Suzuki-type Na6MgCl8 | ML-DFT (r2SCAN) | mean lattice thermal conductivity with one isotope of each element at 300 K by the Boltzmann equation in r2SCAN: 1.65 W/(m K)
TlScVBr6 (P312) | ML-r2SCAN+U+rVV10 | hole mass: 8.8 m_e
Ca(111) on a SrMoO4(001) substrate | ML-r2SCAN+rVV10 (remark: this method failed a lab check) | work of separation: 1.38 J/m²
In2AsP(001) with a K overlayer | ML-DFT (r2SCAN) | interface energy: -0.45 J/m²
La2Fe4Se3S3F6 (P-3m1) | ML-DFT (r2SCAN) | bulk modulus: 69 GPa
germanium disulphide (GeS2) (P21/c), Al_Ge, in the growth limit that most favours this defect | ML-r2SCAN+rVV10 with HSE06 band edges (remark: further charges may be stable) | formation energy with Fermi level in mid gap: 0.35 eV
Ir2Pt3P10 (100) (Pc) | ML-r2SCAN+rVV10 | surface energy: 1.81 J/m2
Sr3(BiO3)P (Pbcm), calculated at 300 K | ML-DFT (r2SCAN) | isotopically pure lattice thermal conductivity: 3.02 W/(m K)
zirconium(IV) telluride (ZrTe2) (I-42d), (101)-oriented surface, from the bulk band edges | ML-r2SCAN+rVV10 | ionization energy: 5.34 eV
Ni2UTeO8 (P21/c) | ML-DFT (r2SCAN) | shear modulus: 61 GPa
Ge0.14Si0.1As0.42S0.34 glass | an ML model of a learned potential | density: 3.38 g/cm³
monolayer SnO on VN(100) | ML-r2SCAN+rVV10 with HSE06 band edges (remark: this method failed a lab check) | electron barrier: 1.45 eV